Estimates, from a fitted model

Columns: ML-estimated highest phonon frequency [cm⁻¹]; ML-estimated thermal conductivity κ [W/(m K)]; ML-estimated bulk modulus [GPa]
Ga5O8Zn | 740 9 200
KAgSe5 | 260 0.57 18
BiFeOP | 610 5.9 65
HNa(MgN)2 | 1900 5.2 55
Al2Mg2N4Sr | 790 3.8 130
K3O8Sb (I-42m, no. 121) | 810 1.4 34
CsPt2Se3 | 240 1.7 24
CaIr0.7Rh0.3O3 | 680 3.2 170
Ba2Ca13Ir3SO24 | 780 2.0 110
FeCdSe2O6 | 840 2.3 54
HfS4Si (I41/amd, no. 141) | 590 3.3 80
CoCrF6K (P321, no. 150) | 610 2.1 51
AuBr7Te | 250 0.69 10
Au2C2 (Immm, no. 71) | 1300 20 80
EuIr0.69Rh0.31O3 (Cmcm, no. 63) | 650 4.6 180
Ir0.38Ge0.62 | 280 9 170
KSr2O6I | 720 1.6 80
Mg2As0.92P1.08O7 | 1200 4.2 110
Cl8Ta3 | 420 2.4 26
C8F5Li9Mg6O24 | 1600 2.8 73
As5Ir11 | 270 29 250
Bi1.091Al1.158Ga0.75O4 | 870 3.0 110
CrH6N4O6S2 | 3300 1.7 22
ClPdSn2 | 210 19 61
CoKO8S2 | 1200 3.1 37
CdSe0.17Te0.83 | 170 2.2 43
Co2O6SbSc | 720 5.3 180
Cr2O8Zr | 1000 3.9 53
Ni3Rh2F12 | 600 3.9 78
Lu2Ni5S11Sr3 | 360 1.6 64
GaPd5Sn | 230 37 150
Mn0.3Fe0.7CO3 | 1500 3.3 110